At the ML-r2SCAN+rVV10 level, In in dilute solid solution in bismuth (Bi) (No. 166) shows a dissolution energy from the elemental solute of 0.29 eV.
According to ML-r2SCAN, Ga in dilute solid solution in ruthenium (Ru) (No. 194) has a dissolution energy from the elemental solute of -0.06 eV.
According to ML-r2SCAN, Ru in dilute solid solution in palladium (Pd) (No. 229) has a dissolution energy from the elemental solute of 0.53 eV.
According to ML-r2SCAN, a dilute Co solute in Sn (Fd-3m) has a dissolution energy from the elemental solute of 2.06 eV.